ML estimates for known or invented materials (not simulated directly):

Hf3Ti2Tl2N4 (space group P63/mmc) by ML-r²SCAN → ρ(300 K) 32 μΩ-cm
amorphous Ca0.5P0.5O1.5N0.17 on 4H-SiC by ML-r2SCAN with hybrid band edges (remark: a learned potential made the glass; this method failed a lab check) → conduction-edge offset (barrier for electrons) 2.4 eV
full-Heusler Na2TlSb, (3 3 1) face, from the bulk band edges by ML-HSE06 → ionization potential 3.3 eV
α-FeSi2 in contact with BAs(001) by ML-r2SCAN with HSE06 band edges (remark: this method failed a lab check) → n-type Schottky barrier height 1.3 eV
orthorhombic RbO(011)/tetragonal CuInSe2(110) heterojunction by ML-r2SCAN+rVV10 with HSE06 band edges → valence band step from CuInSe2 to RbO 0.2 eV
Ba8Sr20Bi12P7Br (space group Pmmm) by ML-r2SCAN+rVV10 (remark: without LO-TO splitting) → highest Γ-point phonon frequency 257 cm-1
Ca5La3Se8 (space group R-3m), (10-17) face by ML-r2SCAN+rVV10 → surface formation energy 0.7 J m⁻²
a-Ge0.92Sb0.05S0.03 by ML-r2SCAN with HSE06's shift (remark: a learned potential made the glass; this method failed a lab check) → predicted optical band gap (Tauc) 0.4 eV